{"formula": "P₂O₃ (phosphorus trioxide)", "sg": "R3̄c", "xc": "ML-HSE06", "E_form [eV per atom]": -1.60}